Surrogate-model predictions for materials that may not exist (not simulated directly).

ML-r2SCAN+U predicts that La4Ti2ReO12 in R-3 has a magnetisation of 0.001 T.
ML-r2SCAN predicts that VNi7Hf2 in I4/mmm has a magnetisation of 0.026 T.